Surrogate-model predictions for possibly hypothetical materials (not simulated directly).

Compound  Space group  Case  Functional  Remark  Result
ScInGa2O6  Pmc21  (100) surface  ML-r²SCAN  -  VBM depth below vacuum 6.5 eV
La2ZnNiO6  R-3, rhombohedral  -  ML-r2SCAN+U  -  electron effective mass m* 1.0 m_0
RhTe2 contact to monolayer SnSe  -  -  ML-r2SCAN+rVV10  -  work per unit area to rigidly separate the interface 0.4 J m-2
GaAsSb (56.25% Sb)/In0.125Al0.625Ga0.25As interface, coherently strained to (001)-oriented GaAs  -  -  ML-HSE06 + SOC  this method failed a lab check  valence band lineup (GaAs0.4375Sb0.5625 measured from In0.125Al0.625Ga0.25As) 1.0 eV
SrB2O4  Aea2, orthorhombic  Sr_B + B_Sr antisite pair, charge: 0  ML-r²SCAN  -  E_f (close antisite pair) 5.2 eV
Ni2Co3O8  P-1, triclinic  -  ML-r2SCAN+U  -  effective mass of a hole (m*h) 2.8 m_0
Mn2V6CuO18  I-4  -  ML-r²SCAN  -  electronic contribution to the dielectric constant 5.2
TaS2  P63/mmc  S migration by the vacancy mechanism, charge: -2, path: the easiest  ML-r2SCAN+rVV10 on a learned potential's paths  -  Em 1.3 eV
AlAs/In0.0625Al0.625Ga0.3125As interface, coherently strained to (001)-oriented Al0.625Ga0.375As  -  -  ML-HSE06 + SOC  this method failed a lab check  valence band lineup (AlAs measured from In0.0625Al0.625Ga0.3125As) -0.3 eV
largely disordered Hf3Pd/amorphous HfO2 gate stack, interfacial oxygen 4.5 nm⁻²  -  -  ML-r²SCAN  a learned potential made the glass; this method failed a lab check  effective work function 3.6 eV
Zn0.5625Mg0.4375S0.375Te0.625/In0.5Al0.5As0.5Sb0.5 interface, coherently strained to (001)-oriented GaSb  -  -  ML-HSE06 + SOC  this method failed a lab check  valence band lineup (Zn0.5625Mg0.4375S0.375Te0.625 measured from In0.5Al0.5As0.5Sb0.5) -0.7 eV
NbC(100) contact to monolayer WS2  -  -  ML-r2SCAN+rVV10  -  work per unit area to rigidly separate the interface 0.6 J m-2
Cr(110) coating on BaO-terminated cubic perovskite-structured BaTiO3(001)  -  -  ML-r2SCAN+rVV10  this method failed a lab check  W_sep 0.8 J m-2
B35 CoSn(0001) contact to cubic VFeSb(110)  -  -  ML-r2SCAN+rVV10 with HSE06 band edges  this method failed a lab check  n-type barrier height 0.6 eV
Sr3Si4Ni3Rh6Au2  Pmmn, orthorhombic  -  ML-r²SCAN  -  estimated band-gap energy 0.0 eV
ZrSiSe contact to monolayer GaSe  -  -  ML-r2SCAN+rVV10 with HSE06 band edges  this method failed a lab check  n-type barrier height 1.6 eV
Sb7Te13  P4/nmm  -  ML-HSE06  -  estimated band-gap energy 0.0 eV
LiBiSe2  C2/c, monoclinic  (221) surface plane  ML-r2SCAN+rVV10  -  E_surf 0.4 J m-2
SiGe (75% Ge)/ZnCdS (18.75% Zn) interface, coherently strained to (110)-oriented Si  -  -  ML-HSE06 + SOC  this method failed a lab check  valence band lineup (Si0.25Ge0.75 measured from Zn0.1875Cd0.8125S) 1.8 eV
K2P2S6  Immm, orthorhombic  (101) surface plane  ML-r²SCAN  -  VBM depth below vacuum 5.5 eV
In6Sb7As5  C2/m, monoclinic  -  ML-r2SCAN+rVV10  -  G 20 GPa
amorphous Bi2O3-WO3-TiO2 (molar ratio 28.2:53.8:17.9)  -  -  ML-r²SCAN  a learned potential made the glass  static relative permittivity 20
Mg3Ni20B6  Fm-3m, cubic  Mg_Ni + Ni_Mg antisite pair, charge: 0  ML-r²SCAN  -  E_f (close antisite pair) 0.9 eV
MgSb2O6  P4_2/mnm, tetragonal  -  ML-r2SCAN+U and HSE06  -  static k value 10